Q: What does ML-r2SCAN give for Co$_{0.72}$Fe$_{0.14}$Ta$_{0.08}$B$_{0.06}$ amorphous alloy (remark: a learned potential made the glass)?
A: The dens. is 9.62 g/cm^3.

Task: estimate the ML-r²SCAN+rVV10 result for a-Zn$_{0.57}$Al$_{0.31}$Si$_{0.12}$O$_{1.28}$ (remark: a learned potential made the glass).
Answer: dens. 4.22 g/cm^3